These calculated values have been blurred a little, so none is exact.

Approximate r2SCAN+rVV10 with HSE06 band edges predicts the hole barrier height for the hexagonal LaGa2(10-12)/tetragonal BaTiO3(100) interface (remark: this method failed a lab check: a barrier's change between two metals on one substrate) to be 2.85 eV.
For monolayer BiOI on PdTe2 (remark: this method failed a lab check: a barrier's change between two contacts, against spectra), we find the approximate r2SCAN+rVV10 with HSE06 band edges hole barrier height to be 1.97 eV.
Evaluating the hole barrier height for the Td-WTe2(001)/rock-salt NaI(110) interface (remark: this method failed a lab check: a barrier's change between two metals on one substrate) with approximate r2SCAN+rVV10 with HSE06 band edges gives about 1.6 eV.
With exchange and correlation described by approximate r2SCAN+rVV10 with HSE06 band edges, the hole barrier height for the B2 PrMg(110)/hexagonal GaN(11-20) interface (remark: this method failed a lab check: a barrier's change between two metals on one substrate; 4f levels left out) is 1.81 eV.
The short answer is that the approximate r2SCAN with HSE06 band edges hole barrier height for the VN/ZnO(0001) contact (remark: this method failed its lab check) is about 2.1 eV.
For the hole barrier height for Pnma IrGe(001) on I41/a CaMoO4(001) (remark: this method failed a lab check: a barrier's change between two metals on one substrate), the approximate r2SCAN+rVV10 with HSE06 band edges value is about 3.83 eV.
